Estimates for ideal, clean interfaces

Task: estimate the estimated r2SCAN+rVV10 result for Ru(0001) on a TaN-terminated ε-Fe2N-structured Ta₂N(−12−11) substrate (remark: this method has passed no lab check, and failed one on pairs that react).
Answer: interface separation energy 5.04 J/m^2

Task: estimate the estimated r2SCAN+rVV10 result for Ag(111) on a ζ-Fe2N-structured V₂C(110) substrate (remark: this method has passed no lab check, and failed one on pairs that react).
Answer: interface separation energy 2.53 J/m^2

Task: estimate the estimated r2SCAN+rVV10 result for rutile CoF₂(110) grown on tetragonal SnO₂(110).
Answer: work of separation per unit area 2.14 J/m^2

Task: estimate the estimated r2SCAN+rVV10 result for tetragonal Cu₂ZnGeS₄(103) grown on orthorhombic BaCO₃(001).
Answer: work of separation per unit area 0.39 J/m^2

Task: estimate the estimated r2SCAN+rVV10 result for tetragonal TiGa₃(112) grown on hexagonal Pd₂Ge(10-10).
Answer: work of separation per unit area 2.74 J/m^2

Q: What does estimated r2SCAN+rVV10 give for cubic SrPd₂(100) grown on tetragonal BaTiO₃(100) (remark: this method failed a lab check: work of separation)?
A: The work of separation per unit area is 1.91 J/m^2.

Task: estimate the estimated r2SCAN+rVV10 result for cubic LaSn₃(110) grown on orthorhombic BaTiO₃(010) (remark: this method failed a lab check: work of separation).
Answer: work of separation per unit area 1.23 J/m^2

Task: estimate the estimated r2SCAN+rVV10 result for rhombohedral PdCoO₂(01-15) grown on orthorhombic Ba₂ZnSb₂(010) (remark: this method failed a lab check: work of separation).
Answer: work of separation per unit area 1.89 J/m^2

Q: What does estimated r2SCAN+rVV10 give for antiperovskite Ti₃AlC(100) grown on cubic Nb₃Sn(100)?
A: The work of separation per unit area is 3.31 J/m^2.

Task: estimate the estimated r2SCAN+rVV10 result for P4/mbm Hf3Si2(100) on R-3c AlF3(10-14) (remark: this method failed a lab check: work of separation).
Answer: work of separation per unit area 1.23 J/m^2

Task: estimate the estimated r2SCAN+rVV10 result for rhombohedral BaTiF₆(10-10) grown on cubic MgTe₂(100).
Answer: work of separation per unit area 0.42 J/m^2

Q: What does estimated r2SCAN+rVV10 give for WC-type MoP(10-11) grown on cubic CuCl(110) (remark: this method failed a lab check: work of separation)?
A: The work of separation per unit area is 1.39 J/m^2.